compound	space group	system	method	remark	ionization potential (IP) [eV]
potassium zinc indium selenide (K$_7$Zn$_4$InSe$_8$)	Pm	(12$\bar{1}$) surface plane, from the bulk band edges	ML-DFT-HSE06	-	4.16
α-ErLiO$_2$ (112) surface	-	from the bulk band edges	ML-DFT-r2SCAN	4f levels left out	5.19
cesium plutonium vanadium chloride (CsPuVCl$_6$)	P312	(11$\bar{2}$0) surface plane, from the bulk band edges	ML-DFT-HSE06	-	5.87
ordered Rb$_3$In$_{0.25}$Ga$_{0.75}$P$_2$ (010) surface	P2/c	from the bulk band edges	ML-DFT-HSE06	-	2.32
ordered MgS$_{0.6}$Se$_{0.4}$ (011) surface	P1	from the bulk band edges	ML-DFT-HSE06	-	6.80
PbFCl-type NdSeF (100) surface	-	from the bulk band edges	ML-DFT-r2SCAN	4f levels left out	5.32
rubidium molybdenum fluoride (Rb$_3$MoF$_7$)	Cm	(510) surface plane, from the bulk band edges	ML-DFT-HSE06	-	5.72
ZnAl2O4	P21/m	(001) surface, from the bulk band edges	ML-DFT-r2SCAN	-	6.13
copper zinc oxide (CuZn$_{35}$O$_{36}$)	P3m1	(11$\bar{2}$0) surface plane, from the bulk band edges	ML-DFT-HSE06	-	6.65
Ca5Al2Sb6	Pbam	(110) surface, from the bulk band edges	ML-DFT-HSE06	-	4.14
Y2Sn3S7	P21/m	(102) surface, from the bulk band edges	ML-DFT-HSE06	-	5.26
SiBPN$_4$ (11$\bar{2}$0) surface	R3	from the bulk band edges	ML-DFT-r2SCAN	-	7.60
Ba$_2$CdB$_2$O$_6$ (131) surface	Ccce	from the bulk band edges	ML-DFT-r2SCAN	-	5.20
Ga$_7$Li$_6$Te$_3$P$_7$ (11$\bar{2}$) surface	Cm	from the bulk band edges	ML-DFT-HSE06	-	5.13
Sc$_2$SrB$_4$O$_{10}$ (001) surface	Imm2	from the bulk band edges	ML-DFT-r2SCAN	-	6.46
BaHgCO$_3$F$_2$ (10$\bar{1}$2) surface	P6$_3$/m	from the bulk band edges	ML-DFT-r2SCAN	-	6.99
chromium niobium oxide (CrNbO$_4$)	C2/m	(001) surface plane, from the bulk band edges	ML-DFT-HSE06	-	7.14
silver copper tantalum selenide (AgCu$_2$TaSe$_4$)	P$\bar{4}$2m	(101) surface plane, from the bulk band edges	ML-r²SCAN+rVV10	-	5.22
BeMgSi$_2$Sb$_4$ (100) surface	I$\bar{4}$	from the bulk band edges	ML-r²SCAN+rVV10	-	4.81
TaSmNaKO$_5$ (102) surface	P4/nmm	from the bulk band edges	ML-DFT-r2SCAN	4f levels left out	5.11
sodium beryllium antimonide (NaBeSb)	P6$_3$/mmc	(30$\bar{3}$1) surface plane, from the bulk band edges	ML-DFT-HSE06	-	4.15
Ba3CaP2N6	P-3m1	(10-10) surface, from the bulk band edges	ML-DFT-r2SCAN	-	1.84
strontium platinum oxide (Sr$_4$PtO$_6$)	R$\bar{3}$c	(01$\bar{1}$2) surface plane, from the bulk band edges	ML-DFT-HSE06	-	2.74
RhRuInVO$_{10}$ (11$\bar{1}$) surface	Cc	from the bulk band edges	ML-DFT-HSE06	-	8.05